Estimated by a model fitted to DFT

formula, functional, remark, W_sep [J m-2]
Ba3SnO(100)/AlGaAs2(112) [zincblende (110)], estimated r²SCAN+rVV10, this method failed a lab check: work of separation, 1.26
Cu3Au(100)/LaGa2(10-12), estimated r²SCAN+rVV10, -, 2.65
Nb3Ge(100)/rhombohedral LaAlO3(11-20), estimated r²SCAN+rVV10, this method failed a lab check: work of separation, 1.89
Pnma NiSi(001) on P-4m2 InGaSb2(100) [zincblende (110)], estimated r²SCAN+rVV10, this method failed a lab check: work of separation, 1.19